ML estimates for real and hypothetical materials:

PdSn3/diamond(110) contact | ML-r2SCAN with HSE06 band edges (remark: this method failed a lab check) | Schottky barrier height for holes 1.15 eV
orthorhombic NbMoB3 in Cmcm | ML-r2SCAN | interband contribution to ε2 at 0.75 eV 77